Predictions of a model fitted to DFT for known or invented materials (not first-principles results).

When Cs4Zn3H10 (Cmce) is calculated with ML-r2SCAN (remark: without LO-TO splitting), the highest zone-center phonon is 1618 cm-1.